Surrogate-model predictions

{"formula": "hexagonal Sm (0001) grown on trigonal TiSe2 (0001)", "xc": "ML-estimated r2SCAN+rVV10", "ideal work of separation [J/m^2]": 2.54}